Surrogate-model predictions

When amorphous Sc0.9Ca0.1O1.45 on SiGe is calculated with ML-r2SCAN with hybrid band edges, after melting in r2SCAN (remark: this method failed a lab check), the electron injection barrier is 2.07 eV.

When a film of Ca2Ga2O5 on 4H-SiC is calculated with ML-r2SCAN with hybrid band edges (remark: a learned potential made the glass; this method failed a lab check), the electron injection barrier is -0.60 eV.